We used a machine-learned model to estimate what the named method would give for every value below; these are not calculations or measurements. Some random noise has been added.

Note on a pair of adjacent defects in Y2O3 comprising Sn at a site normally held by Y and the Nb_i defect (remark: all defects neutral): defect-defect binding energy with ML-estimated HSE06 is 2.08 eV.
The association energy (energy released on pairing, with all species neutral) obtained with ML-estimated HSE06 for an empty O lattice site in the first coordination shell of an interstitial vanadium atom in litharge-type SnO is 0.57 eV.
Note that the ML-estimated HSE06 neutral-state binding energy for Ti on the Al sublattice adjacent to one Ag atom in an interstitial position in Al2O3 (C2/m) is about 0.5 eV.
Within ML-estimated HSE06, the complex binding energy (sum of the two neutral formation energies minus that of the neutral pair) for H occupying one O site and a single Pd interstitial in adjacent positions in the quartz-type GeO2 lattice comes to 4.1 eV.
The ML-estimated HSE06 prediction for the neutral binding energy (referenced to the two isolated neutral defects, positive if pairing is favoured) of a vacancy on the O sublattice in MgO after capturing S at an interstitial site is 10.1 eV.
As for As on the N sublattice next to the Cr_i defect in wurtzite GaN, the binding energy (drop in energy from two distant neutral defects to one neutral pair) with ML-estimated HSE06 comes out at 1.3 eV.
The neutral-pair binding energy (positive when the pair is more stable than its separate neutral parts) that ML-estimated HSE06 assigns to the Pd-on-Ga substitution directly beside the N_i defect in β-Ga2O3 is 1.68 eV.
The entry for the 1NN complex of one Sb atom in place of a host As atom with an interstitial F atom in zinc-blende GaAs records the ML-estimated HSE06 neutral binding energy (referenced to the two isolated neutral defects, positive if pairing is favoured) as about 0.4 eV.
For MoS2 (P63/mmc) containing one Na atom in place of a host Mo atom and vanadium occupying one Mo site as nearest neighbours, the pair binding energy (neutral charge states, negative if unbound) expected from ML-estimated HSE06 is about 0.3 eV.
For the C-on-O substitution immediately neighbouring interstitial Al in In2O3 (Ia-3), we find the ML-estimated HSE06 neutral binding energy (referenced to the two isolated neutral defects, positive if pairing is favoured) to be about 3.0 eV.
Going by ML-estimated HSE06, the defect-pair binding energy (all species neutral, positive for attraction) for Mn at an interstitial site in the first coordination shell of a single S interstitial in Si2N2O should be 4.9 eV.
Next is a complex of the Ru interstitial and an extra Al atom between lattice sites at nearest-neighbour separation in BAs (F-43m), where ML-estimated HSE06 puts the neutral-state binding energy at 0.78 eV.
With ML-estimated HSE06, the pair binding energy for the Ta interstitial paired with the F_As substitutional defect at nearest-neighbour distance in GaAs (F-43m) (remark: all defects neutral) is 2.3 eV.
The ML-estimated HSE06 value of the pair binding strength (energy by which the neutral pair lies below its separate neutral constituents) for the 1NN complex of a single Cr atom replacing Ti with the Nb_i defect in rutile TiO2 is 3.54 eV.
